Every entry in this file is a machine-learned estimate of what the listed functional would return, not a calculated or measured result. Some random noise has been added.

Estimated HSE06 | a vacancy with one Te and one Be on neighbouring lattice sites in Ge (remark: all defects neutral) | overall binding energy | 3.3 eV
If you need the defect binding energy (pair and separate parts all uncharged, positive means bound) for a pair of adjacent defects in silicon comprising the Cu_i defect and substitutional Sn, estimated HSE06 gives -0.1 eV.
Our estimated HSE06 estimate of the binding energy (cost of moving the two defects far apart, all species neutral) for the Re-on-Ge substitution directly beside an extra B atom between lattice sites in germanium is about 2.48 eV.
For the pair binding energy (energy of the isolated neutral defects minus that of the neutral pair) of the 1NN complex of a single Cr interstitial with one Bi atom in place of a host Ge atom in SiGe, ordered as zinc blende (the real alloy is random), estimated HSE06 yields 0.1 eV.
For the dopant-decorated vacancy SiV in Ge with the Cu_i defect attached, the trapping energy (energy released when the neutral cluster binds one more neutral interstitial) expected from estimated HSE06 is 3.86 eV.
Within estimated HSE06, the binding energy for a single vanadium interstitial and substitutional Cr on the Ge site on neighbouring sites in Ge (remark: all defects neutral) comes to 2.80 eV.
